# ML estimates for materials that may not exist (not first-principles results)

ML-DFT-r2SCAN run on AgKBaH6 in Cm, No. 8 finished: Debye temperature of the mean phonon frequency = 1298 K
ML-r²SCAN+rVV10 run on monopotassium oxalate in P21/c, No. 14 finished: Debye temperature of the mean phonon frequency = 1352 K
ML-r²SCAN+rVV10 run on lead cobalt tungstate in C2/m, No. 12 finished: Debye temperature of the mean phonon frequency = 560 K
ML-DFT-r2SCAN run on Nb4TiBaO13 in Cmcm, No. 63 finished: Debye temperature of the mean phonon frequency = 691 K
ML-r²SCAN+U run on Ni2V3Ti3O15 in Immm, No. 71 finished: Debye temperature of the mean phonon frequency = 746 K
ML-r²SCAN+rVV10 run on calcium hydroxide chloride in P63mc, No. 186 finished: Debye temperature of the mean phonon frequency = 1130 K
ML-DFT-r2SCAN run on RbLu3Cr2O14H6 in R-3m, No. 166 finished: Debye temperature of the mean phonon frequency = 1265 K
ML-r²SCAN+rVV10 run on NaF2 in C2, No. 5 finished: Debye temperature of the mean phonon frequency = 441 K
ML-r²SCAN+rVV10 run on Ag4As2Se3O3 in I-4m2, No. 119 finished: Debye temperature of the mean phonon frequency = 373 K
ML-r²SCAN+rVV10 run on YAgSe2 in Pmn21 finished: Debye temperature of the mean phonon frequency = 226 K
ML-r²SCAN+U run on Sr3In2Se6O18 in R-3c, No. 167 finished: Debye temperature of the mean phonon frequency = 655 K
ML-DFT-r2SCAN run on InMg2AgS4 in I-42m, No. 121 finished: Debye temperature of the mean phonon frequency = 402 K